Values estimated by a neural network for possibly hypothetical materials

With ML-r2SCAN+rVV10 with HSE06 band edges, we obtain for 1L MoSi2N4/Ir (110) (remark: this method failed a lab check) an electron barrier of 0.3 eV.
With ML-r2SCAN+rVV10 with HSE06 band edges, we obtain for 1L ZrS2/NiSi2 (111) (remark: this method failed a lab check) an electron barrier of 0.4 eV.
With ML-r2SCAN+rVV10 with HSE06 band edges, we obtain for 1L SnS/Bi (0001) (remark: this method failed a lab check) an electron barrier of 1.0 eV.
Calculations on monolayer SnS on NbC(100) with ML-r2SCAN+rVV10 with HSE06 band edges (remark: this method failed a lab check) yield an electron barrier of 0.6 eV.
With ML-r2SCAN+rVV10 with HSE06 band edges, we obtain for monolayer GeS on CuZn(110) (remark: this method failed a lab check) an electron barrier of 1.1 eV.
Calculations on 1L Bi2Se3/Y (10-10) with ML-r2SCAN+rVV10 with HSE06 band edges (remark: this method failed a lab check) yield an electron barrier of -0.5 eV.
Calculations on 1L BiOCl/HfSiS with ML-r2SCAN+rVV10 with HSE06 band edges (remark: this method failed a lab check) yield an electron barrier of 0.1 eV.
With ML-r2SCAN+rVV10 with HSE06 band edges, we obtain for 1L MoSe2/TiN (100) (remark: this method failed a lab check) an electron barrier of 0.2 eV.
With ML-r2SCAN+rVV10 with HSE06 band edges, we obtain for 1L PtS2/HfTe2 (remark: this method failed a lab check) an electron barrier of 0.7 eV.
Calculations on 1L Bi2Te3/Tl (0001) with ML-r2SCAN+rVV10 with HSE06 band edges (remark: this method failed a lab check) yield an electron barrier of -0.8 eV.
Calculations on monolayer WSSe (Se side down) on Al(110) with ML-r2SCAN+rVV10 with HSE06 band edges (remark: this method failed a lab check) yield an electron barrier of 0.7 eV.
With ML-r2SCAN+rVV10 with HSE06 band edges, we obtain for 1L phosphorene/Sb (0001) (remark: this method failed a lab check) an electron barrier of 0.5 eV.
With ML-r2SCAN+rVV10 with HSE06 band edges, we obtain for 1L BiOCl/IrO2 (110) (remark: this method failed a lab check) an electron barrier of 0.3 eV.
Calculations on 1L Bi2Te3/IrTe2 with ML-r2SCAN+rVV10 with HSE06 band edges (remark: this method failed a lab check) yield an electron barrier of -0.2 eV.
With ML-r2SCAN+rVV10 with HSE06 band edges, we obtain for 1L GaSe/Ga (010) (remark: this method failed a lab check) an electron barrier of 1.0 eV.
With ML-r2SCAN+rVV10 with HSE06 band edges, we obtain for 1L ZrSe2/ZrSiTe (remark: this method failed a lab check) an electron barrier of 0.3 eV.